Formula; Space group; Case; Functional; Remark; Result
AgMg(110) deposited on MoN-terminated MoN(11−20) (δ-MoN structure); -; -; ML-r²SCAN+rVV10; this method failed a lab check; W_sep 2.3 J m-2
ordered Zr0.75Ti0.25GeO4; P-4m2, #115; Ge_Zr + Zr_Ge antisite pair, charge: 0; ML-r2SCAN; -; total energy change on exchanging the positions of two nearby atoms 2.0 eV
Pa3As4; I-43d, #220; -; ML-HSE06; -; estimated energy gap 0.0 eV
MoPuMn2S6; P1, #1; -; ML-r²SCAN+U; -; incompressibility 65 GPa
a-Hf55Fe37Nb8 (at.%); -; -; ML-r2SCAN; a learned potential made the glass; ΔE_f 0.1 eV/atom
monolayer α-In2Se3 (octahedral In down) on ZrN(100); -; -; ML-r²SCAN+rVV10; -; work per unit area to rigidly separate the interface 2.0 J m-2
BeTi deposited on a-HfO2; -; -; ML-r2SCAN; "a learned potential made the glass; this method failed a lab check"; metal gate effective work function 3.6 eV
TeScCu5Si2Al3; C2; -; ML-r2SCAN; -; G-modulus 56 GPa
amorphous Ni87Hf10Mo3; -; -; ML-r2SCAN; a learned potential made the glass; ΔE_f -0.1 eV/atom
ML MoSe2 supported on Tl(0001); -; -; ML-r²SCAN+rVV10 with HSE06 band edges; this method failed a lab check; n-SBH 0.4 eV
Nb3Rh11Cu4; Cmmm; -; ML-r2SCAN; -; intraband plasma frequency 3.6 eV
GaZn2MgLiO5; P2_1, #4; -; ML-r2SCAN; -; incompressibility 125 GPa
Mg(0001) on TaN-ended Ta2N(11−21) (ε-Fe2N structure); -; -; ML-r²SCAN+rVV10; this method failed a lab check; W_sep 2.3 J m-2
Ti (titanium); P6_3/mmc, #194; isolated Al solute atom; ML-r2SCAN; -; enthalpy of solution from the pure element -1.0 eV
Na2PO3Cl; P-1, #2; -; ML-r2SCAN; -; hole effective mass m_h* 11 m_0
amorphous Si58W42 oxide; -; -; ML-r²SCAN+rVV10; a learned potential made the glass; ΔE_f -2.6 eV/atom
ZnB4S7; C2; -; ML-r²SCAN and r²SCAN+rVV10; -; high-frequency dielectric constant 6.3
CaSb2B2O7; R32; Sb on Ca's site; ML-HSE06; further charges may be stable; ε(+/0) − E_v 3.0 eV
Na3MoP2O8; P-3m1, #164; (10-12) face; ML-r²SCAN+U; -; E_vac − E_VBM 4.8 eV
V12Ga3Ge; Pmmm; -; ML-r2SCAN; -; formation enthalpy -0.3 eV/atom
P-6m2 MoP(10-10)/Pnma LaYO3(100); -; -; ML-r²SCAN+rVV10 with HSE06 band edges; this method failed a lab check; n-SBH 2.9 eV
Si2O3S; Ima2, #46; -; ML-r2SCAN; -; ε_elec from r2SCAN 2.6
Nb2Cu2O7; C2/c, #15; -; ML-r²SCAN+U, with HSE06's ε∞; -; ε(0) 10
InAlN (In fraction 0.125)/InAlN (In fraction 0.1875) on Al0.5625Ga0.4375N(0001); -; -; ML-HSE06 + spin-orbit coupling; this method failed a lab check; valence-band edge of In0.125Al0.875N above that of In0.1875Al0.8125N -0.2 eV